These calculated values have been blurred a little, so none is exact

Q: What does approximate HSE06 give for Au on Si's site next to Bi on Si's site in silicon?
A: The energy gain upon Au_Si(-1) + Bi_Si(0) → Au_Si–Bi_Si(-1) is 0.89 eV.